Learned estimates of DFT results (not calculations)

Ag3Cd2V5Te10 in No. 225 | ML-HSE | predicted band gap: 0.22 eV
InMoU in No. 189, (20-21) slab | ML-r²SCAN | surface energy γ: 1.38 J/m2
amorphous Pb78Hf22 oxide | ML-r2SCAN+rVV10 (remark: a learned potential made the glass) | Young's modulus E: 40.1 GPa
BaF2 in No. 205 | ML-r2SCAN and HSE06 | ε_inf: 2.31
SiGe(110) covered by Sc3CoC4 | ML-r2SCAN with HSE06 band edges (remark: this method failed a lab check) | Schottky barrier height for electrons: 0.59 eV
In5Rh2Zr2Sc2 in No. 10, (001) slab | an ML model of the study of adsorption in HSE06+D4 (starting from r2SCAN's structures) | ΔE_ads of H (HSE06-D4): -0.62 eV
SrSiAs2O8 in No. 12 | ML-HSE | ε_inf: 2.91
V2MoO8(010) on top of AlAsO4(10-12), lattice match 2 | ML-r2SCAN+rVV10 with HSE06 band edges | valence-band offset (V2MoO8 minus AlAsO4): 1.32 eV
face-centered cubic Al, dilute Au impurity | ML-r²SCAN | solution enthalpy referenced to the pure solute element: -0.47 eV
TaCaO2N in No. 26 | ML-r²SCAN (remark: without LO-TO splitting) | top zone-centre optical mode: 965 cm⁻¹
monolayer Sb2Te3 on Ti3C2Cl2 | ML-r2SCAN+rVV10 | unrelaxed interfacial cleavage energy: 0.22 J/m2
ZrTe3(10-1)/SiC2N4(111) contact | ML-r2SCAN+rVV10 with HSE06 band edges (remark: this method failed a lab check) | Schottky barrier height for electrons: 3.32 eV
Pb3Zn in contact with amorphous SiO2 | ML-r²SCAN (remark: a learned potential made the glass; this method failed a lab check) | effective workfunction Φ_eff: 3.93 eV
Li6SeO6 in R-3 | ML-r²SCAN | mh*: 4.3 m₀
amorphous Pr0.8Al0.2O1.1 on Si | ML-r2SCAN with hybrid band edges (remark: a learned potential made the glass; this method failed a lab check; 4f levels left out) | conduction-band offset (Pr0.8Al0.2O1.1 minus Si): 1.68 eV
Zr4C3N in No. 166, neutral vacancy on the nitrogen sublattice (V_N), N-rich conditions | ML-r²SCAN | E_f: 3.33 eV
Al3V12Si2AuC6 in No. 1 | ML-r²SCAN | plasma energy ħω_p: 2.08 eV
IrLaCl in No. 166 | ML-r2SCAN+rVV10 | predicted band gap: 0.00 eV
Co5Sb in No. 189 | ML-GGA-PBEsol | electron-phonon resistivity at 300 K: 22.2 uOhm cm
Ti2CaSrO6 in No. 15, vacancy on the oxygen sublattice (V_O) | ML-r2SCAN with HSE06 band edges (remark: further charges may be stable) | (1+/0) charge transition level above the VBM: 4.04 eV
V(110) on top of MoB(110) (α-MoB structure) | ML-r2SCAN+rVV10 (remark: this method failed a lab check) | work of interfacial separation per unit area: 5.09 J/m2
Ag5SF2 in No. 8 | ML-r²SCAN | formation energy per atom: -0.64 eV/atom
AlTa2TiC2 in No. 194 | ML-r²SCAN | formation energy per atom: -0.78 eV/atom
Be2MgTe3 in No. 44, native tellurium interstitial (Te_i), growth conditions most conducive to defect formation | ML-r2SCAN with HSE06 band edges (remark: further charges may be stable) | formation energy with the Fermi level at midgap: 2.45 eV
Mg4InPSe4 in Pmc21 | ML-r²SCAN | electronic part of the relative permittivity at the r²SCAN level: 4.98
SnMgSbP in No. 24, vacancy on the magnesium sublattice (V_Mg) | ML-DD-RSH-CAM (remark: further charges may be stable) | (1+/0) charge transition level above the VBM: 0.40 eV
amorphous SiO2/HfO2 with an oxide layer of 50% Ba and 50% U | ML-r²SCAN (remark: a learned potential made the glass; this method failed a lab check; the HfO2 is largely crystalline) | ΔVT: -0.599 V
AuPdTa6 in No. 200 | ML-r²SCAN | predicted band gap: 0.00 eV
Rh4Zr3Zn in No. 47 | ML-r²SCAN | predicted band gap: 0.00 eV
Si7PbO16 in No. 164, (01-13) slab | ML-r2SCAN+rVV10 | surface energy γ: 1.39 J/m2
Sn in No. 194, dilute Al impurity | ML-r2SCAN+rVV10 | solution enthalpy referenced to the pure solute element: 0.50 eV
ZnPtY in No. 74 | ML-r²SCAN | plasma energy ħω_p: 4.64 eV